Estimates, from a fitted model

Each compound, then its ML-estimated bandgap [electron volts]
LiVCu0.9Ni0.1O4: 2.17
Sr3Lu2Be6N8: 2.47
NbFeBrO2: 1.40
KAu: 1.78
Fe(NCSe)2: 3.00
CsBi0.95Sb0.05Se2: 0.86
P1.92N0.08 (P63/mmc, hexagonal): 1.06
Zr0.96Hf0.04O2: 5.31